Q: What does ML-r2SCAN give for the Al_Zn–Zn_Al double antisite in AlScYZn (F-43m, cubic) (charge: 0)?
A: The defect formation energy E_form of a closely spaced antisite pair is 0.0 eV.

Q: What does ML-r2SCAN give for the Sr_Pd–Pd_Sr double antisite in In4LaPd2Sr (Amm2, orthorhombic) (charge: 0)?
A: The defect formation energy E_form of a closely spaced antisite pair is 2.1 eV.

Q: What does ML-r2SCAN give for Bi and Ba on each other's sites in BaBiSe3 (P21/c) (charge: 0)?
A: The defect formation energy E_form of a closely spaced antisite pair is 0.8 eV.

Task: estimate the ML-r2SCAN result for the Mo_Te–Te_Mo double antisite in MoTe4Ti2 (C2/m, monoclinic) (charge: 0).
Answer: defect formation energy E_form of a closely spaced antisite pair 5.1 eV

Task: estimate the ML-r²SCAN+rVV10 result for the Al_Ga–Ga_Al double antisite in AlGaSb2 (I-42d, tetragonal) (charge: 0).
Answer: defect formation energy E_form of a closely spaced antisite pair 0.0 eV

Q: What does ML-r²SCAN+U give for the Zn_O–O_Zn double antisite in Mn2O20Ta6Zn3 (P1, triclinic) (charge: 0)?
A: The defect formation energy E_form of a closely spaced antisite pair is 5.1 eV.

Q: What does ML-r2SCAN give for the Sc_Mo–Mo_Sc double antisite in MoO12Sc6 (R-3, rhombohedral) (charge: 0)?
A: The defect formation energy E_form of a closely spaced antisite pair is 1.1 eV.

Task: estimate the ML-r2SCAN result for the La_Ca–Ca_La double antisite in CaGa2LaPd2 (P-3m1, trigonal) (charge: 0).
Answer: defect formation energy E_form of a closely spaced antisite pair 0.1 eV

Q: What does ML-r2SCAN give for the Ca_P–P_Ca double antisite in CaP3Ru4 (P4/mmm, tetragonal) (charge: 0)?
A: The defect formation energy E_form of a closely spaced antisite pair is 4.3 eV.

Q: What does ML-r2SCAN give for the Nb_Hf–Hf_Nb double antisite in Al2Hf3Nb45Ti30 (R3m, rhombohedral) (charge: 0)?
A: The defect formation energy E_form of a closely spaced antisite pair is -0.3 eV.

Task: estimate the ML-r2SCAN result for Mg and Ca on each other's sites in Ca2MgS3 (C2/m) (charge: 0).
Answer: defect formation energy E_form of a closely spaced antisite pair 0.0 eV

Task: estimate the ML-r2SCAN result for Al and Ir on each other's sites in Ir3Al (Fm-3m) (charge: 0).
Answer: defect formation energy E_form of a closely spaced antisite pair 0.6 eV